Machine-learning estimates, not calculations

Compound, Theory, Work of separation [J/m²]
P6/mmm MgB2(10-11) on Pnnm PtGe2(010), ML-estimated r2SCAN+rVV10, 1.91